# ML estimates for possibly hypothetical materials (not simulated directly)

Task: estimate the ML-r2SCAN result for SrSiOxNy glass (Sr:Si = 54:46, O:N = 76:24) (remark: a learned potential made the glass).
Answer: formation energy -2.68 eV atom⁻¹

Q: What does ML-r2SCAN+U give for Sr2CoRhO5 (Cmc21)?
A: The G is 47.2 GPa.